Estimates, from a fitted model

# ML-estimated average volume per atom [Å³]; ML-estimated shear modulus [GPa]; ML-estimated compression modulus [GPa]; ML-estimated formation enthalpy per atom [eV/atom]
Fe3Ga2Ta | 13.10, 90, 189, -0.25
Co10N17 | 9.49, 80, 176, 0.25
C7H6As0.1Cl0.9FN2O | 10.97, 5.9, 11.6, -0.18
Ce0.6Nd0.4O1.875 | 13.97, 77, 171, -3.8
Ba2GeS3F2 | 23.1, 22.5, 41.6, -2.4
La2NiGa9In | 19.61, 39.0, 77, -0.47
TbGeF7 | 13.65, 28.4, 50, -3.4
KLaGa4Se8 | 26.5, 17.9, 33.4, -1.1
W5Cu2 | 14.85, 119, 266, 0.13
NaSb3Bi4O14 | 13.38, 53, 106, -1.5
CsTmS2O8 (P2/c) | 15.25, 18.8, 36.4, -2.4
VCu2SiAg2S5 | 18.53, 24.8, 68, -0.57
Nd3PrFe8P8 | 15.64, 69, 107, -1.0
ZrGa0.92O0.08 | 18.49, 71, 122, -0.8
As1.5Sb0.5O3 | 16.01, 15.7, 21.4, -1.4
KCs3O2 | 29.6, 7.0, 20.4, -1.2
Mn2CoH4S2O8 | 10.68, 23.9, 50.1, -1.4
Cs2GePbI6 (Pm-3m) | 44.9, 7.4, 15.5, -1.0
WLiKO4 | 16.67, 13.4, 25.3, -2.4
CeSn | 30.5, 30.5, 58, -0.8
Ge0.69Sn0.31Ho2Te4 | 30.2, 23.7, 45.3, -1.1
KH8C4S2NO3 | 11.52, 7.2, 12.9, -0.51
Ba2K2S3O12 | 14.99, 20.3, 41.1, -2.4
CaH5SeClO5 | 11.88, 14.5, 32.6, -1.4